Machine-learning estimates, not calculations

m-hafnia, pair made of a Ca atom occupying a Hf lattice site and a Cd atom occupying a Hf lattice site by ML-HSE06 → E_b (Ca(Hf)[2-] + Cd(Hf)[2-] ⇌ (Ca(Hf)–Cd(Hf))[4-], positive = bound) -0.71 eV